Estimates, from a fitted model

ML-estimated refractive index:
H0.5V0.8As0.2O2, 2.09
Eu3Sc5O12 (Ia-3d), 2.02
Rb₂Cu₂(SO₄)₃, 1.62
Rb₂Sn(HO)₆ (R-3), 1.59
YP2H4NO7, 1.61
NaLiY₆Se₄O₁₀, 2.17
Na2BH4BrO4, 1.55
thallium cadmium oxide (Tl₂CdO₄), 2.45